Surrogate-model predictions

Task: estimate the ML-estimated r2SCAN+rVV10 result for GaSe(0001) [P63/mmc] covered by Ta5Si3(211) [I4/mcm] (remark: this method failed a lab check: work of separation).
Answer: W_sep 0.66 J/m²

Q: What does ML-estimated r2SCAN+rVV10 give for P63/mmc MnSb(10-11) on R-3m SrNiF6(11-20) (remark: this method failed a lab check: work of separation)?
A: The W_sep is 2.52 J/m².

Q: What does ML-estimated r2SCAN+rVV10 give for the Cu(111)/α-silicon nitride-structured Si3N4(10−10) interface (remark: this method failed its lab check)?
A: The W_sep is 2.09 J/m².

Task: estimate the ML-estimated r2SCAN+rVV10 result for Fd-3m C(100) on R-3m Sb2Te3(0001).
Answer: W_sep 0.59 J/m²